Estimates for ideal, clean interfaces

At the estimated r²SCAN+rVV10 level, orthorhombic Y<sub>4</sub>C<sub>5</sub>(110)/scheelite-type CaZnF<sub>4</sub>(112) (remark: this method failed a lab check: work of separation) shows a W<sub>sep</sub> of 1.82 J m⁻². According to estimated r²SCAN+rVV10, hexagonal YCu<sub>5</sub>(0001)/cubic TbHg(111) has a W<sub>sep</sub> of 2.74 J m⁻². At the estimated r²SCAN+rVV10 level, Fm-3m KH(100) on P-3m1 Nd2O2S(0001) shows a W<sub>sep</sub> of 0.4 J m⁻². At the estimated r²SCAN+rVV10 level, rhombohedral MoB<sub>2</sub>(10-11)/monoclinic MgV<sub>2</sub>O<sub>6</sub>(10-1) (remark: this method failed a lab check: work of separation) shows a W<sub>sep</sub> of 2.01 J m⁻². At the estimated r²SCAN+rVV10 level, cubic TaN(100)/orthorhombic perovskite LaCrO₃(001) (remark: this method failed a lab check: work of separation) shows a W<sub>sep</sub> of 2.12 J m⁻². At the estimated r²SCAN+rVV10 level, fcc Pb(110)/tetragonal TiAl<sub>3</sub>(101) shows a W<sub>sep</sub> of 1.84 J m⁻². At the estimated r²SCAN+rVV10 level, P-4m2 InGaAs2(100) [zincblende (110)] on I-42d AgAlS2(103) shows a W<sub>sep</sub> of 0.76 J m⁻². At the estimated r²SCAN+rVV10 level, Ia-3 Y2O3(110) on Cmcm CaPtO3(110) shows a W<sub>sep</sub> of 2.09 J m⁻². At the estimated r²SCAN+rVV10 level, the ZrSi<sub>2</sub>(001)/NiAl(110) interface (remark: this method has passed no lab check, and failed one on pairs that react) shows a W<sub>sep</sub> of 2.71 J m⁻². At the estimated r²SCAN+rVV10 level, cubic TaIr<sub>3</sub>(111)/TiSi<sub>2</sub>(001) (Fddd) shows a W<sub>sep</sub> of 5.13 J m⁻². According to estimated r²SCAN+rVV10, the YTaO<sub>4</sub>(−111)/Sr(001) interface (remark: this method failed a lab check: a work of adhesion's change between two substrates) has a W<sub>sep</sub> of 0.85 J m⁻². According to estimated r²SCAN+rVV10, tetragonal TaMoN(001)/cubic CsHgF<sub>3</sub>(100) (remark: this method failed a lab check: work of separation) has a W<sub>sep</sub> of 2.57 J m⁻². According to estimated r²SCAN+rVV10, P3121 BeF2(10-10) on P-3m1 CaMg2N2(10-11) has a W<sub>sep</sub> of 0.95 J m⁻². According to estimated r²SCAN+rVV10, rock-salt MgO(100)/orthorhombic AlTaO<sub>4</sub>(010) has a W<sub>sep</sub> of 1.1 J m⁻². At the estimated r²SCAN+rVV10 level, L12 CuAu<sub>3</sub>(100)/rhombohedral Al<sub>2</sub>O<sub>3</sub>(0001) (remark: this method failed a lab check: work of separation) shows a W<sub>sep</sub> of 1.17 J m⁻². At the estimated r²SCAN+rVV10 level, orthorhombic Cu<sub>3</sub>Ge(100)/cubic ZnSe(110) (remark: this method failed a lab check: work of separation) shows a W<sub>sep</sub> of 0.66 J m⁻². According to estimated r²SCAN+rVV10, rhombohedral Bi<sub>3</sub>Se<sub>4</sub>(0001)/cubic LaH<sub>2</sub>(111) has a W<sub>sep</sub> of 1.94 J m⁻². At the estimated r²SCAN+rVV10 level, cubic V<sub>3</sub>Sn(100)/tetragonal TiAl<sub>3</sub>(001) shows a W<sub>sep</sub> of 3.24 J m⁻². At the estimated r²SCAN+rVV10 level, the Al-terminated Ti<sub>2</sub>AlN(0001)/Nb(110) interface (remark: this method has passed no lab check, and failed one on pairs that react) shows a W<sub>sep</sub> of 3.74 J m⁻². According to estimated r²SCAN+rVV10, tetragonal SnO(001)/rhombohedral Bi<sub>2</sub>Te<sub>3</sub>(0001) has a W<sub>sep</sub> of 0.26 J m⁻². According to estimated r²SCAN+rVV10, hexagonal Nb<sub>3</sub>S<sub>4</sub>(10-10)/cubic PbTe(110) (remark: this method failed a lab check: work of separation) has a W<sub>sep</sub> of 1.21 J m⁻². According to estimated r²SCAN+rVV10, P6/mmm CoSn(20-21) on Fm-3m Rh(111) has a W<sub>sep</sub> of 3.79 J m⁻². At the estimated r²SCAN+rVV10 level, cubic LaPb<sub>3</sub>(110)/tetragonal CoPt(001) shows a W<sub>sep</sub> of 2.64 J m⁻². According to estimated r²SCAN+rVV10, P4/nmm SnO(001) on Pmc21 ScAlN2(010) [wurtzite (10-10)] has a W<sub>sep</sub> of 0.92 J m⁻². According to estimated r²SCAN+rVV10, cubic SrTiO<sub>3</sub>(100)/cubic AlP(100) has a W<sub>sep</sub> of 1.87 J m⁻². According to estimated r²SCAN+rVV10, P-6m2 WC(10-10) on I4/mmm KrF2(112) (remark: this method failed a lab check: work of separation) has a W<sub>sep</sub> of 2.06 J m⁻². At the estimated r²SCAN+rVV10 level, orthorhombic W<sub>2</sub>C(111)/CsCl-type SmRh(100) shows a W<sub>sep</sub> of 4.6 J m⁻². According to estimated r²SCAN+rVV10, tetragonal Ti<sub>2</sub>N(110)/trigonal Ti<sub>2</sub>O(10-10) has a W<sub>sep</sub> of 4.56 J m⁻². At the estimated r²SCAN+rVV10 level, Pm-3n W(111) on Pmmm KAuO2(001) (remark: this method failed a lab check: work of separation) shows a W<sub>sep</sub> of 0.41 J m⁻². At the estimated r²SCAN+rVV10 level, I41/amd YSi2(001) on Pm-3m SmRh(100) shows a W<sub>sep</sub> of 4.15 J m⁻². According to estimated r²SCAN+rVV10, triclinic Te<sub>3</sub>SeO<sub>8</sub>(001)/trigonal Er<sub>2</sub>O<sub>2</sub>Se(0001) has a W<sub>sep</sub> of 0.59 J m⁻². At the estimated r²SCAN+rVV10 level, cubic Ir(111)/TiSi<sub>2</sub>(010) (Fddd) shows a W<sub>sep</sub> of 5.19 J m⁻².